Task: estimate the ML-r2SCAN result for triclinic La2VZn2Sb3O7 (P1, triclinic) (remark: without LO-TO splitting).
Answer: highest zone-center phonon frequency 644 cm-1

Q: What does ML-r2SCAN give for Cd24Zn7NiO32 (Cm)?
A: The shear modulus is 19.9 GPa.